Estimates, from a fitted model

For each compound: ML-estimated C_44 [GPa]; ML-estimated mean atomic volume [Å³ per atom]
hafnium platinum oxide HfPt$_3$O$_8$ | 100, 11.2
Zn3Sc2Ti3O12 | 73, 11.1
CaAs$_2$O$_4$ | 18, 15.6
beryllium aluminum fluoride BeAlF$_5$ | 44, 11.4
Sc2Se3 | 36, 24
Ca0.31Sr0.69WO4 | 34, 13.7
ordered Rb$_{0.5}$Cs$_{0.5}$Br | 5.3, 41
Mn0.98Mg0.01Ca0.01C0.7Si0.3O3 | 44, 10.6
Y$_2$Hf intermetallic | 30, 29
W$_{0.92}$Cr$_{0.08}$ intermetallic | 150, 15.5
Mn$_{0.96}$Co$_{0.04}$ intermetallic | 110, 12.4
SmZnLi$_2$ intermetallic | 17, 21
indium scandium telluride In$_{0.8343}$Sc$_{0.0927}$Te (Fm-3m) | 15, 31
Rb$_2$BaSe$_2$O$_8$ | 17, 17.0
gadolinium hafnium cobalt oxide Gd$_3$Hf$_2$CoO$_{10}$ | 76, 12.6
Si$_{0.8}$Sb$_{0.2}$ | 44, 22
rubidium silver bismuth bromide Rb$_2$AgBiBr$_6$ | 7.7, 35
Tl$_3$PS$_3$ | 7.7, 26
tetragonal HoNi2B2Ga (I4/mmm) | 77, 12.2
Sm$_2$Nb$_{15}$Co$_2$ intermetallic | 35, 18.6
Cu$_2$O$_4$Pd | 40, 10.9
Ni2Sn | 46, 13.5
sodium terbium chromium oxide Na$_{1.94}$Tb$_{0.06}$CrO$_4$ | 23, 14.1
lithium cobalt tin fluoride LiCoSnF$_8$ | 26, 12.3